Properties predicted by machine learning for possibly hypothetical materials.

Hf-terminated SrHfO3 (101)/Bi (0001) interface; ML-r2SCAN+rVV10 (remark: this method failed a lab check); interfacial cleavage energy: 0.5 J/m2
melt-quenched amorphous In-Si (33 at.% Si, balance In); ML-r²SCAN (remark: a learned potential made the glass; the modulus is about 15% above a fully relaxed glass's); Young's modulus: 49 GPa
YThAs2 (R-3m), (0001) surface; ML-r2SCAN+rVV10; specific surface energy: 1.9 J/m2
AlAs/GaAs0.9375Sb0.0625 on GaAs(001); ML-HSE06 + spin-orbit coupling (remark: this method failed a lab check); valence band offset (first layer relative to the second layer): -0.7 eV
Fm-3m K2O(111) on P-3m1 SrMg2Sb2(0001); ML-r2SCAN+rVV10 (remark: this method failed a lab check); work of separation (WoS): 0.7 J/m2
ordered ZnSnAs1.5P0.5 (Fmm2); ML-r2SCAN+rVV10; ΔEf: -0.2 eV per atom
Mn3Ni8 (C2/m), (31-2) surface; ML-r²SCAN; specific surface energy: 2.2 J/m2
glassy Si-Ti-Ta-O (cation ratio Si:Ti:Ta = 89:6:5); an ML model of a learned potential; density: 2.4 g/cc